crystal, symmetry, functional, result
AcNbO4, "Cmc21, #36", ML-DFT-r2SCAN, electron Frohlich coupling 4.5
Au2TaCo, "P4/mmm, #123", ML-DFT-r2SCAN, states at Fermi level with spin-orbit coupling 0.544 per eV per atom